Values estimated by a neural network

compound; symmetry; method; predicted energy gap [eV]
NaMg3Hf7AsO16; #1; ML-r2SCAN+U; 2.63